Estimated by a model fitted to DFT

film of orthorhombic ScGe (010) on tetragonal Zr₃Ge (100) by ML-r²SCAN+rVV10 -> W_sep 2.58 J/m2
film of hexagonal BaAgP (0001) on cubic Ge (111) by ML-r²SCAN+rVV10 -> W_sep 0.78 J/m2
film of fcc Au (111) on cubic Si (100) by ML-r²SCAN+rVV10 (remark: this method failed a lab check: work of separation) -> W_sep 2.44 J/m2
film of cubic LaSn₃ (111) on cubic C (111) by ML-r²SCAN+rVV10 (remark: this method failed a lab check: work of separation) -> W_sep 3.65 J/m2
film of rhombohedral CdCN₂ (011̄2) on rhombohedral Sb₂TeSe₂ (0001) by ML-r²SCAN+rVV10 -> W_sep 0.37 J/m2
film of hexagonal InN (101̄0) on orthorhombic LaOS (110) by ML-r²SCAN+rVV10 -> W_sep 1.37 J/m2
P4/mmm MnPt(110) on P21 Te2O5(001) by ML-r²SCAN+rVV10 (remark: this method failed a lab check: work of separation) -> W_sep 1.64 J/m2
Ru (0001)/wurtzite-structured GaN (112̄0) stack by ML-r²SCAN+rVV10 (remark: this method failed its lab check) -> W_sep 2.53 J/m2